Room-temperature ML-estimated band gap of mercury nitride (Hg₃N₂): 1.25 eV
The reference value for the ML-estimated band gap E_g of GaGeS is 2.60 electronvolts.
Meanwhile, the ML-estimated energy gap of lanthanum arsenide (LaAs₇) (P2₁/c) is 2.19 electron-volts.
The room-temperature ML-estimated band-gap energy in lead strontium telluride (Pb₀.₈Sr₀.₂Te) is 0.86 electronvolts.
In addition, the ML-estimated E_g of HV₃Bi₄O₁₂ is 0.53 eV.
The reference value for the ML-estimated band-gap energy of Cd₀.₈In₂.₀₁₆Ga₀.₀₈₄Ag₀.₁Te₄ is 1.0 electronvolts.
It is known that Sr₀.₂Ca₀.₈Cl₂H₁₂O₆ has an ML-estimated bandgap of 6.9 eV.
Importantly, the ML-estimated band gap of Ga₂MnSiNCl₂O₆ is 4.0 eV.